formula; symmetry; case; theory; migration energy ΔE_m [eV]
PdCu7; Fm-3m; Cu migration by the vacancy mechanism, path: the easiest; ML-r2SCAN on a learned potential's paths; 0.8
HgAsP; Pna21, #33; As_{i} diffusion, ion charge: 3, path: the easiest; ML-r2SCAN on a learned potential's paths; 0.4
ordered Mg0.5Cd0.5Se; I-42d, #122; Se_{i} diffusion, ion charge: -2, path: the easiest; ML-r2SCAN+rVV10 on a learned potential's paths; 0.4
MnV4O5; P63/mmc, #194; Mn_{i} diffusion, ion charge: 2, path: the easiest; ML-r2SCAN on a learned potential's paths; 1.2
Sr2Co2OTe2F2; I4/mmm, #139; vacancy-mediated Sr self-diffusion, ion charge: 2, path: the easiest; ML-r2SCAN on a learned potential's paths; 1.7
MnGe3Se9S5; P-1, #2; vacancy-mediated S self-diffusion, path: the easiest; ML-r2SCAN on a learned potential's paths; 1.1
WMoSe3S; P3m1; S migration by the vacancy mechanism, charge: -2, path: the easiest; ML-r2SCAN on a learned potential's paths; 2.1
scandium(III) selenide; Fddd, #70; vacancy-mediated Se self-diffusion, ion charge: -2, path: the easiest; ML-r2SCAN on a learned potential's paths; 1.7
CsY2AsS2; P-3m1, #164; Y_{i} diffusion, ion charge: 2, path: the easiest; ML-r2SCAN on a learned potential's paths; 1.5
Ba3CaTi4O12; I4mm; Ba migration by the vacancy mechanism, charge: 2, path: the easiest; ML-r2SCAN on a learned potential's paths; 4.4
Pr6OsO12; R-3; O migration by the vacancy mechanism, charge: -2, path: the easiest; ML-HSE06 on a learned potential's paths; 0.9
lutetium pyrosilicate; P21/c, #14; Lu_{i} diffusion, ion charge: 3, path: the easiest; ML-HSE06 on a learned potential's paths; 1.5
MnAu3; Pm-3m, #221; Au_{i} diffusion, path: the easiest; ML-r2SCAN on a learned potential's paths; 0.1
Sc10Ga2Cu3Sn3; P-3m1, #164; vacancy-mediated Sc self-diffusion, path: the easiest; ML-r2SCAN on a learned potential's paths; 0.8
Nb4Si; P4bm, #100; vacancy-mediated Nb self-diffusion, path: the easiest; ML-r2SCAN on a learned potential's paths; 0.7
MnFe4Te4; Pmm2, #25; Te_{i} diffusion, path: the easiest; ML-HSE06 on a learned potential's paths; 0.5
Rb2Cd(SeO3)2; R-3m; O migration by the vacancy mechanism, charge: -2, path: the easiest; ML-r2SCAN on a learned potential's paths; 0.5
Pr2MgO4; I4/mmm, #139; vacancy-mediated Mg self-diffusion, ion charge: 3, path: the easiest; ML-HSE06 on a learned potential's paths; 2.5
Li2SbNbO6; R3, #146; Li_{i} diffusion, ion charge: 1, path: the easiest; ML-r2SCAN on a learned potential's paths; 0.8
Ca2MgS3; Pnma, #62; vacancy-mediated Mg self-diffusion, ion charge: 2, path: the easiest; ML-HSE06 on a learned potential's paths; 1.6
Ti10Mn2Ir3W; Fm-3m, #225; vacancy-mediated Ti self-diffusion, path: the easiest; ML-r2SCAN on a learned potential's paths; 0.8
AgZn2GaTe4; I-42m, #121; Ag_{i} diffusion, ion charge: 1, path: the easiest; ML-r2SCAN on a learned potential's paths; 0.2
calcium orthostannate; P4122, #91; Ca_{i} diffusion, ion charge: 2, path: the easiest; ML-r2SCAN on a learned potential's paths; 0.4
Sr5Nb4O15; P-3m1, #164; vacancy-mediated O self-diffusion, ion charge: -2, path: the easiest; ML-r2SCAN on a learned potential's paths; 0.9